crystal  space group  system  theory  remark  result
AgZnInSe₃ (silver zinc indium selenide)  No. 8  -  ML-DFT-HSE06  -  electronic permittivity 6.80
C12H18Cr3N4O18  P-1  -  ML-r2SCAN+U+rVV10  -  mean electron mass 17.9 m_e
double-layer CdOBr  -  -  ML-r2SCAN+rVV10  this method failed a lab check  work of separation 0.227 J/m²
TlSr₂MoF₈ (thallium strontium molybdenum fluoride)  No. 148  -  ML-DFT-HSE06  -  estimated band gap 3.87 eV
NaAcP₂S₆  No. 2  Na vacancy diffusion, ion charge: 1, path: the easiest  ML-r2SCAN on a learned potential's paths  -  migration barrier 0.73 eV
amorphous Ni63Cu27Si10  -  -  ML-DFT-r2SCAN  a learned potential made the glass; the modulus is about 15% above a fully relaxed glass's  Young's modulus 112 GPa
Rh(111) on YTaO4(010) (M′-fergusonite structure)  -  -  ML-r2SCAN+rVV10 with HSE06 band edges  -  electron barrier 1.51 eV
BaPr2FeO5  P4/mbm  (110) surface  ML-DFT-r2SCAN  -  surface energy 1.10 J/m2
K₁₂V₄O₁₉ (potassium vanadium oxide)  No. 12  -  ML-DFT-r2SCAN  -  bulk modulus 33.4 GPa
β-Al0.75In0.25GaO3/β-Al0.25In0.5Ga1.25O3 on β-Al0.75In0.25GaO3(−201)  -  -  an ML model of a dielectric-dependent hybrid with spin–orbit coupling  this method failed a lab check  hole barrier from the first layer into the second -0.34 eV
Ta₃Ir on amorphous HfO₂  -  -  ML-DFT-r2SCAN  a learned potential made the glass; this method failed a lab check  effective work function 3.77 eV
Ta₂VW₂O₁₀ (tantalum vanadium tungsten oxide)  No. 156  -  ML-DFT-HSE06  -  estimated band gap 0.82 eV